Estimates from a network trained on simulations (not first-principles results):

With ML-r2SCAN, we obtain for Ta4CuGaN2 (space group P-6m2, hexagonal) a density of states at the Fermi energy including spin-orbit interaction of 0.308 per eV per atom.
With ML-r2SCAN, we obtain for Zr2Ti4Ge3C3 (space group C2/c, monoclinic) a density of states at the Fermi energy including spin-orbit interaction of 0.401 per eV per atom.
Calculations on HfCoRhSb (space group F-43m, cubic) with ML-r2SCAN yield a density of states at the Fermi energy including spin-orbit interaction of 0.209 per eV per atom.
Calculations on La8MgAs3Te4 (space group R-3m, rhombohedral) with ML-r2SCAN+rVV10 yield a density of states at the Fermi energy including spin-orbit interaction of 0.490 per eV per atom.